# Surrogate-model predictions for real and hypothetical materials (not calculations)

Q: What does ML-HSEsol give for Ca2Sb2S7 [Fd-3m]?
A: The predicted band gap is 0.14 eV.